Predictions of a model fitted to DFT for real and hypothetical materials (not first-principles results)

Calculations on Cs$_2$CdU$_3$S$_8$ [No. 160] with ML-r²SCAN+rVV10 yield a predicted bandgap of 0.31 eV.
With ML-r²SCAN+rVV10, we obtain for amorphous Te-Sb-S (43 at.% Sb and 8 at.% S, balance Te) (remark: a learned potential made the glass) an energy of formation of -0.01 eV per atom.